Machine-learning estimates, not calculations

Within estimated r²SCAN+rVV10, a V2Se9(110) [C2/c]/InGaO3(11-20) [P6_3/mmc] junction is found to have an ideal work of separation of 0.42 J/m2.

a HgIn(01-12) [R-3m]/PrMg2(110) [Fd-3m] junction was studied in estimated r²SCAN+rVV10, where its ideal work of separation equals 2.12 J/m2.

Within estimated r²SCAN+rVV10, a LaRu2(110) [Fd-3m]/Ba3Nb2O8(0001) [R-3m] junction (remark: this method failed a lab check: work of separation) is found to have an ideal work of separation of 0.92 J/m2.

C2/m Pt3Si(10-1) on Pm-3m SrTiO3(110) was studied in estimated r²SCAN+rVV10 (remark: this method failed a lab check: work of separation), where its ideal work of separation equals 1.44 J/m2.

Within estimated r²SCAN+rVV10, a ZrO2(111) [Fm-3m]/CuGaS2(110) [I-42d] junction is found to have an ideal work of separation of 0.91 J/m2.

a Bi3Se4(0001) [R-3m]/TbTe(100) [Fm-3m] junction was studied in estimated r²SCAN+rVV10, where its ideal work of separation equals 0.77 J/m2.

Within estimated r²SCAN+rVV10, Ag(001) on a Ni2Si(101) substrate (remark: this method has passed no lab check, and failed one on pairs that react) is found to have an ideal work of separation of 2.54 J/m2.

a HoMg(100) [Pm-3m]/HfB2(0001) [P6/mmm] junction was studied in estimated r²SCAN+rVV10, where its ideal work of separation equals 4.33 J/m2.